These calculated values have been blurred a little, so none is exact.

The approximate DFT (r2SCAN) functional places the formation energy of a vacancy for diffusion of the Cu_Nb-V_Nb complex in niobium metal at 3.17 eV.
For a system consisting of a ZrNBr/BiITe heterobilayer, the approximate r2SCAN+rVV10 with HSE06 band edges E_c(top layer) - E_c(bottom layer) is about 0.21 eV.
For the metastable transition level ε(-/0) measured down from the CBM of Hf on Al's site next to Si on Al's site in alpha-Al2O3 (R-3c), approximate hybrid DFT (HSE06) yields about 0.49 eV.
Checked the approximate hybrid DFT (HSE06) binding energy E_b (> 0 is attractive) for (V_Be–Hᵢ) (q = 0) from V_Be (q = -1) + Hᵢ (q = +1) for a Hᵢ-V_Be pair in alpha-beryllia and got about 3.22 eV.
Next is diffusion of the Si_Nb-V_Nb complex in niobium metal, where approximate DFT (r2SCAN) puts the formation energy of a vacancy at about 2.9 eV.
The approximate HSE06 with spin–orbit coupling E_c(second layer) - E_c(first layer) for ZnTe₀.₄₃₇₅S₀.₅₆₂₅/Zn₀.₄₃₇₅Hg₀.₅₆₂₅Se, (001) orientation, at the in-plane lattice constant of InP is about -1.4 eV.
Going by approximate r2SCAN+rVV10 with HSE06 band edges, the p-type barrier height for cubic Nb₃Pt (111) on top of rhombohedral Bi₂Se₃ (0001) (remark: this method failed a lab check: a barrier's change between two metals on one substrate) should be 0.53 eV.
We report the approximate DFT (r2SCAN) 3D migration barrier for diffusion of the Sn_Ni-V_Ni complex in nickel as about 1.43 eV.
The approximate DFT (r2SCAN) number for the impurity transfer energy from bulk GaAs to bulk In₀.₅Ga₀.₅P of Si replacing Ga or In at the interface of In₀.₅Ga₀.₅P grown on GaAs(001) (1.56×10¹⁴/cm²) is about -0.32 eV.
